These notes report only estimates from a machine-learned model of what the named methods would give, not calculations or measurements. Some random noise has been added.

For the complex binding energy (neutral pair from neutral constituents, > 0 is attractive) of the Pt–Pt complex (Pt_Si–Pt_i) in 3C-silicon carbide, estimated HSE06 yields 3.1 eV.
Applied to a defect pair of antimony replacing arsenic and antimony replacing arsenic in cubic boron monoarsenide (F-43m, no. 216), estimated HSE06 gives the pairing energy (positive if bound) for neutral pair from neutral constituents as about 0.11 eV.
For reference, the estimated HSE06 binding energy (positive if they attract) (between neutral defects) for an aluminum interstitial next to a substitutional hydrogen impurity at the oxygen site (Alᵢ–H_O) in alpha-Al₂O₃ (R3̄c, no. 167) is 1.3 eV.
The value we adopt for the estimated HSE06 pair binding energy (positive = bound) for neutral defects of the As_F–Cd_Ca complex in fluorite calcium fluoride is 1.1 eV.
The estimated HSE06 value of the E_bind (neutral pair from neutral constituents, isolated defects minus complex) for Bi on Hf's site next to interstitial B in HfO2 (Pca21) is about 2.50 eV.
Note that the estimated HSE06 association energy (neutral pair from neutral constituents, positive means attraction) for the complex formed by a Se substitutional on C and a Cr substitutional on Si in 4H-SiC is 3.1 eV.
Here the E$_b$ (neutral pair from neutral constituents, energy cost of separating the pair) for the Bi$_{\mathrm{O}}$-Va$_{\mathrm{O}}$ complex in θ-aluminum oxide is given by estimated HSE06 as about 3.5 eV.
Q: What is the estimated HSE06 binding energy (positive if they attract) (between neutral defects) for an Al-for-Zn substitution complexed with a Sr-for-Zn substitution (Al(Zn)–Sr(Zn)) in cubic ZnS? A: about 0.8 eV.
Estimated HSE06 predicts the E_b for neutral defects (energy released on pairing) for lanthanum substituting for calcium next to interstitial titanium in fluorite CaF₂ to be -0.3 eV.
Checked the estimated HSE06 E_bind (neutral defects, energy cost of separating the pair) for a carbon–sulfur defect pair (C(P)–S(P)) in InP and got 1.5 eV.
Using estimated HSE06, we find that the complex binding energy for neutral pair from neutral constituents (energy cost of separating the pair) for the S–Mo complex (S_O–Mo_i) in cubic Sc2O3 (Ia-3) is 0.1 eV.
In estimated HSE06, the binding energy E_b (neutral defects, positive = bound) associated with Hf_Al–C_i in corundum (aluminum(III) oxide) is 5.02 eV.
Within estimated HSE06, the binding energy for neutral defects (> 0 is attractive) for a titanium–vacancy defect pair (Ti_{La}–V_{La}) in rhombohedral LaAlO3 (R-3c) comes to 3.82 eV.
The value we adopt for the estimated HSE06 pair binding energy (positive means attraction) for neutral defects of the (Va$_{O}$ + W$_{Hf}$) complex in ordered Hf$_{0.5}$Zr$_{0.5}$O$_2$ (Pc, No. 7, long-range-ordered alloy) is about 2.1 eV.
The estimated HSE06 result for the binding energy Eb (isolated defects minus complex) for neutral defects of Ti at the Sn position next to a Mo interstitial (Ti_Sn–Mo_i) in cassiterite (SnO2) is 1.3 eV.
We report the estimated HSE06 binding energy (positive means attraction) for neutral defects for the Be_Si-v_Si associate in quartz (silicon(IV) oxide) (P3221, No. 154) as 2.78 eV.
Modelling C on P's site next to Ni on Ga's site in zinc-blende GaP (F-43m) with estimated HSE06, one finds that the association energy (> 0 is attractive) for neutral defects is -0.4 eV.
